Estimates, from a fitted model

Columns: ML-estimated Debye characteristic temperature [K]; ML-estimated room-temperature thermal conductivity [W/m·K]; ML-estimated shear modulus [GPa]
SrTl2SnSe2Cl2: 170 0.56 15.4
SrSb2O2: 240 10.1 23.2
Li2BTe3: 160 2.11 7.9
Mo-Re compound Mo0.55Re0.45: 380 24.7 127
BaV0.75Cr0.25FeAs2: 260 1.82 35.6
chromium ruthenium carbide (Cr2RuC): 560 21.3 137
SrNb2: 210 15.4 24.8
Ta-Sc-Al compound Ta0.95Sc0.05Al3: 530 11.8 104